About these data: all values are estimated by a machine-learned model of the named method and are neither calculated nor measured. Some random noise has been added.

Entry for the NbSi2/SiGe(001) heterointerface hosting the Ga_Si substitutional defect (remark: an idealized interface): estimated r2SCAN bulk-to-interface segregation energy = -0.6 eV.
Checked the estimated r2SCAN bulk-to-interface segregation energy for Te on a host lattice site at the interface between Ni3Ge (Cu3Au type) and Si(111) (remark: an idealized interface) and got -1.9 eV.
Here the bulk-to-interface transfer energy (dopant energy at the best interface site minus that in the semiconductor) for an interface between CaSi and Ge(001) containing a single B interstitial (remark: an idealized interface) is given by estimated r2SCAN as -2.9 eV.
For the segregation energy (best interface site versus semiconductor bulk, negative values favour pile-up) of a single In atom replacing Si at the interface that SiGe(110) forms with Sc3Si5 (AlB2 type with ordered vacancies) (remark: an idealized interface), estimated r2SCAN yields -1.09 eV.
For one Be atom in place of a host Si atom placed at the Mo3P-on-Si(111) interface (remark: an idealized interface), estimated r2SCAN gives the dopant segregation energy (positive if the dopant prefers the semiconductor interior to every interface site) as -1.5 eV.
With the estimated r2SCAN functional, the segregation energy per atom (most stable interface position minus a position inside the semiconductor) for Ge at a site normally held by Si located at the Si(111)/TaRu boundary (remark: an idealized interface) works out to about 0.32 eV.
Next is a substitutional Se atom where HfNi2Si2 (relaxed from COD 1539240) meets Si(001) (remark: an idealized interface), where estimated r2SCAN puts the segregation energy (dopant energy at the best interface site minus that inside the semiconductor) at -2.0 eV.
Note on a single Ta interstitial at an interface site in the Ca/Si(111) stack (remark: an idealized interface): segregation energy with estimated r2SCAN is about -1.62 eV.
For Ga at a site normally held by Ge at the junction of IrGe and Ge(110) (remark: an idealized interface), estimated r2SCAN gives the segregation energy (dopant energy at the best interface site minus that inside the semiconductor) as -0.8 eV.
The value we adopt for the estimated r2SCAN dopant segregation energy (positive if the dopant prefers the semiconductor interior to every interface site) of interstitial Ti at the YGe/SiGe(110) interface (remark: an idealized interface) is -1.36 eV.
With the estimated r2SCAN functional, the interfacial segregation energy (energy at the preferred interface site, taking the semiconductor interior as zero) for the Fe interstitial sitting between the AuZn (relaxed from COD 1510322) film and the Si(110) surface (remark: an idealized interface) works out to -1.2 eV.
When B at an interstitial site located at the SiGe(001)/Li boundary (remark: an idealized interface) is treated with estimated r2SCAN, the segregation energy (energy change on moving the dopant from inside the semiconductor to its most stable interface site) is -3.0 eV.
The value we adopt for the estimated r2SCAN segregation energy of interstitial F at the boundary between Ge(001) and a film of WSi2 (remark: an idealized interface) is -1.42 eV.
With estimated r2SCAN, the segregation energy for an extra F atom between lattice sites at an interface site in the GdSi/Ge(001) stack (remark: an idealized interface) is -4.6 eV.
The estimated r2SCAN functional places the interfacial dopant segregation energy for a single B interstitial placed at the Ti2Cu3-on-Ge(001) interface (remark: an idealized interface) at -3.4 eV.
Estimated r2SCAN dopant segregation energy (best interface site relative to the semiconductor interior, negative if the interface is preferred) for the ScGa3/Si(110) heterointerface hosting the Co interstitial (remark: an idealized interface): -2.2 eV.
Estimated best-site segregation energy for In occupying one Si site at the interface of Si(001) with an overlayer of amorphous Zn0.7Zr0.3O1.3 (remark: an idealized interface; a learned potential made the glass) (estimated r2SCAN): -0.1 eV.
This section concerns an extra Au atom between lattice sites at the junction of WB and Si(110) (remark: an idealized interface), whose best-site segregation energy (interface minus semiconductor interior) in estimated r2SCAN is -2.8 eV.
